{"compound": "TbPtSb", "space_group": "F-43m, #216", "method": "ML-r²SCAN", "zero-point energy correction [meV per atom]": 21.5}
{"compound": "AgTlHPO3", "space_group": "P1, #1", "method": "ML-r2SCAN+rVV10 and r2SCAN", "average ħω_LO [meV]": 27.3}
{"compound": "AlSn2Ge2Rh3", "space_group": "P4/mmm, #123", "method": "ML-r²SCAN", "interconnect figure of merit ρλ [×10⁻¹⁶ Ω m²]": 16.0}
{"compound": "HfLa3Cu2", "space_group": "R3m, #160", "method": "ML-r²SCAN", "modulus of elasticity in tension [GPa]": 46.2}
{"compound": "Au4SiBi", "space_group": "F-43m, #216", "method": "ML-r²SCAN", "small-sphere absorption in water over the 700–1350 nm range [μm²/μm³]": 4.35}
{"compound": "CuInZrSeS2", "space_group": "Cmcm, #63", "system": "T/K = 300", "method": "ML-r²SCAN", "lattice thermal diffusivity [mm²/s]": 0.67}
{"compound": "Sc2ZnGe", "space_group": "P21/m, #11", "method": "ML-r²SCAN", "33 component of the elastic stiffness tensor in Voigt notation [GPa]": 135}
{"compound": "Tl2Pb2Te3", "space_group": "C2/c, #15", "method": "ML-r2SCAN+rVV10 shifted to the HSE06 gap", "optical anisotropy Δn in the long-wavelength limit": 0.34}